Values estimated by a neural network for real and hypothetical materials:

When AsEuSe3 in P21/c is calculated with ML-r²SCAN+rVV10, the Poisson's ratio (μ) is 0.29.